Output of a DFT surrogate for real and hypothetical materials (not first-principles results).

[ML-r2SCAN+rVV10] Cs2Gd2Se3Te (space group P3m1): volume per atom = 34 Å³ per atom
[ML-r2SCAN+U] Co3Ga4(PO4)6 (space group P-1): A^U = 0.3
[ML-r2SCAN+rVV10] CaLaBiSb (space group Cmm2): lowest-energy plasmon = 12 eV
[ML-r2SCAN] Pd8AuAs2 (space group C2/m): interband contribution to ε2 at 2 eV = 18